IrOSe is described by an ML-estimated elastic modulus of 144 GPa. Example 2.3. Ca3Al2Ge3S12 has an ML-estimated elastic modulus E of 63 gigapascals. If I recall correctly, Ti0.64B0.36N has an ML-estimated Young's modulus of 373 GPa. Per our discussion, La0.7Si5Ni0.3 has an ML-estimated Young modulus of 75 GPa.